Estimates for ideal, clean interfaces

With ML-predicted r2SCAN+rVV10, we obtain for NbN(100) [Fm-3m] grown on ZnP2(001) [P43212] (remark: this method failed a lab check: work of separation) a work per unit area to separate the interface into two free surfaces of 1 J m-2. Calculations on TiRu(110) [Pm-3m] grown on GaSb(110) [F-43m] with ML-predicted r2SCAN+rVV10 (remark: this method failed a lab check: work of separation) yield a work per unit area to separate the interface into two free surfaces of 2.6 J m-2. Calculations on Pmn21 TaIrTe4(001) on I41md TaP(101) with ML-predicted r2SCAN+rVV10 yield a work per unit area to separate the interface into two free surfaces of 0.8 J m-2. Calculations on the Pt3Sn(111)/LiCl(001) interface with ML-predicted r2SCAN+rVV10 (remark: this method failed a lab check: a work of adhesion's change between two substrates) yield a reversible work per unit area to separate the interface into two free surfaces of 0.4 J m-2. Calculations on LaRu2(111) [Fd-3m] grown on InSb(111)A [F-43m] with ML-predicted r2SCAN+rVV10 (remark: this method failed a lab check: work of separation) yield a work per unit area to separate the interface into two free surfaces of 2.2 J m-2. Calculations on TiAl(001) [P4/mmm] grown on Be(0001) [P63/mmc] with ML-predicted r2SCAN+rVV10 yield a work per unit area to separate the interface into two free surfaces of 4.2 J m-2. With ML-predicted r2SCAN+rVV10, we obtain for Pd2Si(0001) [P-62m] grown on C(111) [Fd-3m] (remark: this method failed a lab check: work of separation) a work per unit area to separate the interface into two free surfaces of 4.1 J m-2. Calculations on As2Se3(010) [P21/c] grown on CuI(110) [F-43m] with ML-predicted r2SCAN+rVV10 yield a work per unit area to separate the interface into two free surfaces of 0.3 J m-2. Calculations on KLaTe2(0001) [R-3m] grown on Mg3Sb2(0001) [P-3m1] with ML-predicted r2SCAN+rVV10 yield a work per unit area to separate the interface into two free surfaces of 0.7 J m-2. With ML-predicted r2SCAN+rVV10, we obtain for Pmmn RuB2(110) on Pnma La2TiO5(001) (remark: this method failed a lab check: work of separation) a work per unit area to separate the interface into two free surfaces of 2 J m-2. Calculations on HfSiS(001) [P4/nmm] grown on Ni2Si(001) [Pnma] with ML-predicted r2SCAN+rVV10 yield a work per unit area to separate the interface into two free surfaces of 1.3 J m-2. Calculations on ZrN(100) [Fm-3m] grown on CdS(110) [F-43m] with ML-predicted r2SCAN+rVV10 (remark: this method failed a lab check: work of separation) yield a work per unit area to separate the interface into two free surfaces of 1 J m-2. Calculations on Nb(110) on TiC(001) (rock salt structure) with ML-predicted r2SCAN+rVV10 (remark: this method has passed no lab check, and failed one on pairs that react) yield a reversible work per unit area to separate the interface into two free surfaces of 3.8 J m-2. With ML-predicted r2SCAN+rVV10, we obtain for HfTe2(0001) [P-3m1] grown on YCu5(10-10) [P6/mmm] a work per unit area to separate the interface into two free surfaces of 1.3 J m-2. With ML-predicted r2SCAN+rVV10, we obtain for PdAs2(111) [Pa-3] grown on La2O2Te(102) [I4/mmm] (remark: this method failed a lab check: work of separation) a work per unit area to separate the interface into two free surfaces of 0.9 J m-2. With ML-predicted r2SCAN+rVV10, we obtain for the Ag(001)/ZrC(110) interface (remark: this method has passed no lab check, and failed one on pairs that react) a reversible work per unit area to separate the interface into two free surfaces of 2.3 J m-2. Calculations on Fm-3m InTe(111) on P-3m1 Ni2In3(01-11) with ML-predicted r2SCAN+rVV10 yield a work per unit area to separate the interface into two free surfaces of 1.2 J m-2. With ML-predicted r2SCAN+rVV10, we obtain for Fm-3m ZrO2(110) on Cmcm NaAlF4(010) a work per unit area to separate the interface into two free surfaces of 1.3 J m-2. With ML-predicted r2SCAN+rVV10, we obtain for V3Sn(100) [Pm-3n] grown on Cu6Sn5(100) [C2/c] a work per unit area to separate the interface into two free surfaces of 2.9 J m-2. With ML-predicted r2SCAN+rVV10, we obtain for ZrMo2(111) [Fd-3m] grown on SnS(100) [Pnma] (remark: this method failed a lab check: work of separation) a work per unit area to separate the interface into two free surfaces of 2.5 J m-2. Calculations on La2Sn2O7(100) [Fd-3m] grown on AlGaN2(100) [Pmc21] [wurtzite (11-20)] with ML-predicted r2SCAN+rVV10 yield a work per unit area to separate the interface into two free surfaces of 1.9 J m-2. With ML-predicted r2SCAN+rVV10, we obtain for TaO2(110) [P42/mnm] grown on Nd2O2S(0001) [P-3m1] (remark: this method failed a lab check: work of separation) a work per unit area to separate the interface into two free surfaces of 1.3 J m-2. With ML-predicted r2SCAN+rVV10, we obtain for Ca(001) on Li2SiO3(100) (lithium metasilicate structure) (remark: this method failed a lab check: a work of adhesion's change between two substrates) a reversible work per unit area to separate the interface into two free surfaces of 0.6 J m-2. With ML-predicted r2SCAN+rVV10, we obtain for R32 Ni3S2(01-12) on Fm-3m AcH2(111) a work per unit area to separate the interface into two free surfaces of 2.1 J m-2. Calculations on FeNi(001) [P4/mmm] grown on ZnGeP2(100) [I-42d] with ML-predicted r2SCAN+rVV10 (remark: this method failed a lab check: work of separation) yield a work per unit area to separate the interface into two free surfaces of 2.7 J m-2. Calculations on SmRh(110) [Pm-3m] grown on In(001) [I4/mmm] with ML-predicted r2SCAN+rVV10 yield a work per unit area to separate the interface into two free surfaces of 1.9 J m-2. Calculations on Co(100) [Fm-3m] grown on CsAuCl3(112) [I4/mmm] with ML-predicted r2SCAN+rVV10 (remark: this method failed a lab check: work of separation) yield a work per unit area to separate the interface into two free surfaces of 1.7 J m-2. Calculations on P6/mmm MgB2(10-10) on Pm-3m ScPt(110) with ML-predicted r2SCAN+rVV10 yield a work per unit area to separate the interface into two free surfaces of 3.4 J m-2. Calculations on P-31m Ta2N(11-2-1) on Cmcm CrB(010) with ML-predicted r2SCAN+rVV10 yield a work per unit area to separate the interface into two free surfaces of 6 J m-2. With ML-predicted r2SCAN+rVV10, we obtain for ZrNi3(0001) [P63/mmc] grown on ZrTe2(0001) [P-3m1] a work per unit area to separate the interface into two free surfaces of 1.5 J m-2. Calculations on CuAl(001) [C2/m] grown on SrHfO3(010) [Pnma] with ML-predicted r2SCAN+rVV10 (remark: this method failed a lab check: work of separation) yield a work per unit area to separate the interface into two free surfaces of 1.8 J m-2. With ML-predicted r2SCAN+rVV10, we obtain for Nb3Au(110) [Pm-3n] grown on Mo3B2(110) [P4/mbm] a work per unit area to separate the interface into two free surfaces of 5.6 J m-2.